HgCs2 (P42/mnm, No. 136) was studied in ML-r2SCAN meta-GGA, where its incompressibility equals 8.0 GPa.
Within ML-r2SCAN meta-GGA, V5Si (Cmmm, No. 65) is found to have an incompressibility of 185 GPa.